Estimates from a network trained on simulations for materials that may not exist

Crystal  Space group  Case  Theory  Remark  Result
AlIn3Ni2Te8 (aluminum indium nickel telluride)  C2/c, #15  -  ML-r2SCAN + spin-orbit coupling  -  spin-splitting parameter α of the conduction band 0.000 eV Å
ZrNi4Si2 (zirconium nickel silicide)  Amm2, #38  -  ML-r2SCAN  -  DOS at E_F 0.59 per eV per atom
KCr2S4 (potassium chromium sulfide)  Fd-3m, #227  -  ML-r2SCAN  -  K 58 GPa
La6ZnCo7Pt6Au  Pmmn, #59  -  ML-r2SCAN  -  T_vis of a 10 nm film 24 %
ordered KI0.6Br0.4  C2/m, #12  -  ML-r2SCAN+rVV10  -  valence band DOS mass 3.9 m₀
FeWO3 (iron tungsten oxide)  P21/m, #11  -  ML-r2SCAN+U  -  magnetic energy difference ΔE = E_other − E_FM (lowest-energy other order) -53 meV per magnetic atom
K4LiIrSn9  I4mm  -  ML-r2SCAN shifted to the HSE06 gap  -  refractive index n (λ = 589 nm) 3.9
Mn2Ni3Sb  Cmmm  -  ML-r2SCAN  -  transport spin polarisation 56 %
Si14H14CoN2O8  P-1, #2  -  ML-r2SCAN+rVV10  -  phonon band center 796 cm⁻¹
Ba5Br8Cl2  P4/n  at 300 K  ML-r2SCAN+rVV10  -  phonon thermal diffusivity D_ph 0.6 mm²/s
LiThAs3O10  P212121, #19  -  ML-r2SCAN  -  CB1–CB2 separation 0.3 eV
Nd3BeCrS7 (neodymium beryllium chromium sulfide)  P63, #173  -  ML-DD-r2SCANH with spin-orbit coupling  4f levels left out  excess of the smallest direct bandgap over the fundamental bandgap at the DD-r2SCANH level 0.04 eV
Rb2PbO2  P-1  -  ML-DD-r2SCANH with spin-orbit coupling  -  excess of the smallest direct bandgap over the fundamental bandgap at the DD-r2SCANH level 0.02 eV
intermetallic Y2CdCu9  Immm, #71  -  ML-r2SCAN  -  Fermi-level spin polarization magnitude 4 %
intermetallic ZrTiCuZn  Pma2, #28  -  ML-r2SCAN  -  perceptual lightness L* 77
Na14Ni2O9 (sodium nickel oxide)  P-3, #147  -  ML-r2SCAN  -  predicted volumetric deformation potential of the energy gap -1.8 eV
Zr3ZnS  Cmcm  -  ML-r2SCAN  -  interband ε_2 at 3 eV 12
intermetallic La5CoZn4  P4/mmm, #123  -  ML-r2SCAN  -  calculated density 6.6 g/cc
intermetallic Ca4In5Sn2  P2/m, #10  -  ML-r2SCAN  -  hyperbolic spectral bandwidth Δ(ħω) 0.00 eV
KMgAsO4  R-3, #148  -  ML-r2SCAN  -  electron polaron coupling constant α 2.7
LaCoRuB2 (lanthanum cobalt ruthenium boride)  I-4m2, #119  -  ML-r2SCAN  -  absorptive part ε_2 of the interband dielectric function averaged from 800 to 2500 nm 25
intermetallic V12NiRu3  Pmmm, #47  -  ML-r2SCAN  -  largest magnetic moment from the spin density integrated over an atomic sphere 0.5 μB
BaLa2WO7  P21/c  -  ML-r2SCAN  -  electron polaron stabilization energy 324 meV
SrNb3Se6 (strontium niobium selenide)  P63/mcm, #193  -  ML-r2SCAN  -  perceptual lightness L* 67
Cu2MgSnS4 (copper magnesium tin sulfide)  I-42m, #121  -  ML-HSE06  -  R (below E_g) 0.19
intermetallic TiVW  Imma, #74  -  ML-r2SCAN  -  interband ε_2 at 1.5 eV 35
intermetallic MnBe3  C2, #5  -  ML-r2SCAN  -  transport spin polarisation 16 %
K3Bi7S7I8Br2  R3m, #160  evaluated at temperature T = 300 K  ML-r2SCAN+rVV10  -  percent 4-phonon contribution to τ⁻¹ of heat-carrying phonons 14
intermetallic LaTi4GaMo2  Cmmm, #65  -  ML-r2SCAN  -  Fermi-level density of states g(E_F) in the presence of SOC 0.9 per eV per atom
intermetallic Hf4TiMo  C2/m, #12  -  ML-r2SCAN  -  interband ε_2 at 1 eV 40
intermetallic NbIn5  P6322, #182  -  ML-r2SCAN  -  interband ε_2 at 0.75 eV 45
intermetallic La3Ag4Ga2  C2/m, #12  -  ML-r2SCAN  -  wavelength of the dip in reflectivity 470 nm